{"formula": "Al0.8125Ga0.1875As/Al0.875Ga0.125As0.8125P0.1875 on GaAs(001)", "xc": "ML-HSE06 with spin–orbit coupling", "remark": "this method failed a lab check", "hole barrier from the first layer into the second [eV]": 0.11}
{"formula": "Al0.875Ga0.125Sb/CdS0.5Se0.3125Te0.1875 on InAs(110)", "xc": "ML-HSE06 with spin–orbit coupling", "remark": "this method failed a lab check", "hole barrier from the first layer into the second [eV]": 1.21}
{"formula": "In0.4375Ga0.5625As0.0625P0.9375/Si0.375Ge0.625 on GaAs(001)", "xc": "ML-HSE06 with spin–orbit coupling", "remark": "this method failed a lab check", "hole barrier from the first layer into the second [eV]": -0.66}
{"formula": "interface of CdSe with Ga₀.₁₂₅In₀.₈₇₅As, (001) orientation, at the in-plane lattice constant of MgS₀.₃₇₅Se₀.₆₂₅", "xc": "ML-HSE06 with spin–orbit coupling", "remark": "this method failed a lab check", "hole barrier from the first layer into the second [eV]": -0.83}
{"formula": "interface of In₀.₅₆₂₅Ga₀.₄₃₇₅P₀.₃₇₅Sb₀.₆₂₅ with InP₀.₃₇₅As₀.₆₂₅, (001) orientation, at the in-plane lattice constant of GaSb", "xc": "ML-HSE06 with spin–orbit coupling", "remark": "this method failed a lab check", "hole barrier from the first layer into the second [eV]": 0.43}
{"formula": "interface of In₀.₆₈₇₅Al₀.₃₁₂₅P₀.₈₁₂₅Sb₀.₁₈₇₅ with In₀.₅Al₀.₁₈₇₅Ga₀.₃₁₂₅As, (001) orientation, at the in-plane lattice constant of GaAs", "xc": "ML-HSE06 with spin–orbit coupling", "remark": "this method failed a lab check", "hole barrier from the first layer into the second [eV]": -0.04}
{"formula": "interface of Hg₀.₅₆₂₅Zn₀.₁₂₅Mg₀.₃₁₂₅Se₀.₆₂₅Te₀.₃₇₅ with In₀.₇₅Al₀.₂₅As₀.₅Sb₀.₅, (001) orientation, at the in-plane lattice constant of In₀.₈₇₅Al₀.₁₂₅As", "xc": "ML-HSE06 with spin–orbit coupling", "remark": "this method failed a lab check", "hole barrier from the first layer into the second [eV]": -0.58}
{"formula": "In0.625Al0.375P/GaAs0.9375Sb0.0625 on In0.625Al0.375P(001)", "xc": "ML-HSE06 with spin–orbit coupling", "remark": "this method failed a lab check", "hole barrier from the first layer into the second [eV]": -0.76}
{"formula": "interface of Si with AlP₀.₇₅As₀.₂₅, (001) orientation, at the in-plane lattice constant of GaAs", "xc": "ML-HSE06 with spin–orbit coupling", "remark": "this method failed a lab check", "hole barrier from the first layer into the second [eV]": 0.64}
{"formula": "interface of Ga₀.₈₇₅In₀.₁₂₅As with In₀.₀₆₂₅Al₀.₄₃₇₅Ga₀.₅As, (110) orientation, at the in-plane lattice constant of InAs", "xc": "ML-HSE06 with spin–orbit coupling", "remark": "this method failed a lab check", "hole barrier from the first layer into the second [eV]": 0.19}
{"formula": "interface of Sn₀.₁₂₅Ge₀.₈₇₅ with ZnTe₀.₅₆₂₅S₀.₄₃₇₅, (110) orientation, at the in-plane lattice constant of GaAs", "xc": "ML-HSE06 with spin–orbit coupling", "remark": "this method failed a lab check", "hole barrier from the first layer into the second [eV]": 1.21}
{"formula": "interface of In₀.₆₂₅Ga₀.₃₇₅As₀.₉₃₇₅P₀.₀₆₂₅ with Al₀.₆₂₅In₀.₃₇₅P, (001) orientation, at the in-plane lattice constant of In₀.₃₇₅Ga₀.₆₂₅As", "xc": "ML-HSE06 with spin–orbit coupling", "remark": "this method failed a lab check", "hole barrier from the first layer into the second [eV]": 0.66}
{"formula": "interface of Ga₀.₃₁₂₅Al₀.₆₈₇₅P with Ga₀.₀₆₂₅Al₀.₉₃₇₅P, (001) orientation, at the in-plane lattice constant of CdS₀.₆₈₇₅Se₀.₃₁₂₅", "xc": "ML-HSE06 with spin–orbit coupling", "remark": "this method failed a lab check", "hole barrier from the first layer into the second [eV]": 0.14}
{"formula": "interface of GaSb₀.₈₇₅As₀.₁₂₅ with Al₀.₉₃₇₅In₀.₀₆₂₅As, (001) orientation, at the in-plane lattice constant of AlAs₀.₂₅Sb₀.₇₅", "xc": "ML-HSE06 with spin–orbit coupling", "remark": "this method failed a lab check", "hole barrier from the first layer into the second [eV]": 0.85}
{"formula": "Al0.4375Ga0.5625Sb/AlAs0.3125Sb0.6875 on GaSb(110)", "xc": "ML-HSE06 with spin–orbit coupling", "remark": "this method failed a lab check", "hole barrier from the first layer into the second [eV]": 0.38}
{"formula": "interface of Ga₀.₁₈₇₅Al₀.₈₁₂₅As with InAs, (001) orientation, at the in-plane lattice constant of GaAs", "xc": "ML-HSE06 with spin–orbit coupling", "remark": "this method failed a lab check", "hole barrier from the first layer into the second [eV]": -0.78}
{"formula": "interface of Ge₀.₈₄₃₇₅Si₀.₁₅₆₂₅ with GaAs, (001) orientation, at the in-plane lattice constant of GaAs", "xc": "ML-HSE06 with spin–orbit coupling", "remark": "this method failed a lab check", "hole barrier from the first layer into the second [eV]": 0.45}
{"formula": "interface of In₀.₁₈₇₅Ga₀.₈₁₂₅As₀.₅₆₂₅P₀.₄₃₇₅ with Mg₀.₃₇₅Zn₀.₆₂₅Se, (001) orientation, at the in-plane lattice constant of GaAs", "xc": "ML-HSE06 with spin–orbit coupling", "remark": "this method failed a lab check", "hole barrier from the first layer into the second [eV]": 1.03}
{"formula": "InN/Ge on GaAs0.875P0.125(110)", "xc": "ML-HSE06 with spin–orbit coupling", "remark": "this method failed a lab check", "hole barrier from the first layer into the second [eV]": -0.35}
{"formula": "interface of GaSb₀.₄₃₇₅As₀.₅₆₂₅ with Ga₀.₃₇₅In₀.₆₂₅P, (001) orientation, at the in-plane lattice constant of GaAs", "xc": "ML-HSE06 with spin–orbit coupling", "remark": "this method failed a lab check", "hole barrier from the first layer into the second [eV]": 1.00}
{"formula": "interface of InP with GaSb₀.₆₈₇₅As₀.₃₁₂₅, (110) orientation, at the in-plane lattice constant of InP", "xc": "ML-HSE06 with spin–orbit coupling", "remark": "this method failed a lab check", "hole barrier from the first layer into the second [eV]": -1.03}
{"formula": "interface of In₀.₆₂₅Ga₀.₃₇₅As₀.₅₆₂₅P₀.₄₃₇₅ with In₀.₂₅Al₀.₇₅As₀.₆₈₇₅Sb₀.₃₁₂₅, (001) orientation, at the in-plane lattice constant of InP", "xc": "ML-HSE06 with spin–orbit coupling", "remark": "this method failed a lab check", "hole barrier from the first layer into the second [eV]": -0.15}
{"formula": "Al0.5Ga0.5As0.0625Sb0.9375/In0.25Al0.375Ga0.375Sb on In0.498Ga0.502As(001)", "xc": "ML-HSE06 with spin–orbit coupling", "remark": "this method failed a lab check", "hole barrier from the first layer into the second [eV]": -0.19}
{"formula": "ZnSe0.3125Te0.6875/InAs on InP(110)", "xc": "ML-HSE06 with spin–orbit coupling", "remark": "this method failed a lab check", "hole barrier from the first layer into the second [eV]": -0.39}
{"formula": "Si0.46875Ge0.53125/Si0.34375Ge0.625Sn0.03125 on Si(001)", "xc": "ML-HSE06 with spin–orbit coupling", "remark": "this method failed a lab check", "hole barrier from the first layer into the second [eV]": -0.22}
{"formula": "interface of Ge₀.₇₅Si₀.₂₅ with Ge₀.₂₅Si₀.₇₅, (001) orientation, at the in-plane lattice constant of InP", "xc": "ML-HSE06 with spin–orbit coupling", "remark": "this method failed a lab check", "hole barrier from the first layer into the second [eV]": 0.27}
{"formula": "interface of GaP with In₀.₇₅Al₀.₂₅As₀.₀₆₂₅P₀.₉₃₇₅, (110) orientation, at the in-plane lattice constant of Ge", "xc": "ML-HSE06 with spin–orbit coupling", "remark": "this method failed a lab check", "hole barrier from the first layer into the second [eV]": 0.06}
{"formula": "Si0.15625Ge0.84375/Si0.25Ge0.75 on Si(001)", "xc": "ML-HSE06 with spin–orbit coupling", "remark": "this method failed a lab check", "hole barrier from the first layer into the second [eV]": 0.10}
{"formula": "interface of AlSb₀.₄₃₇₅As₀.₅₆₂₅ with GaSb₀.₀₆₂₅As₀.₉₃₇₅, (001) orientation, at the in-plane lattice constant of GaAs", "xc": "ML-HSE06 with spin–orbit coupling", "remark": "this method failed a lab check", "hole barrier from the first layer into the second [eV]": 0.05}
{"formula": "interface of GaAs₀.₆₂₅P₀.₁₂₅Sb₀.₂₅ with Ga₀.₃₁₂₅Al₀.₆₈₇₅As, (110) orientation, at the in-plane lattice constant of GaAs", "xc": "ML-HSE06 with spin–orbit coupling", "remark": "this method failed a lab check", "hole barrier from the first layer into the second [eV]": 0.74}
{"formula": "interface of Ge₀.₄₆₈₇₅Si₀.₅₃₁₂₅ with Ge₀.₃₇₅Si₀.₆₂₅, (110) orientation, at the in-plane lattice constant of In₀.₂₅Ga₀.₇₅As", "xc": "ML-HSE06 with spin–orbit coupling", "remark": "this method failed a lab check", "hole barrier from the first layer into the second [eV]": 0.05}
{"formula": "interface of Ga₀.₆₈₇₅In₀.₃₁₂₅As with AlSb, (001) orientation, at the in-plane lattice constant of GaAs₀.₅Sb₀.₅", "xc": "ML-HSE06 with spin–orbit coupling", "remark": "this method failed a lab check", "hole barrier from the first layer into the second [eV]": -0.39}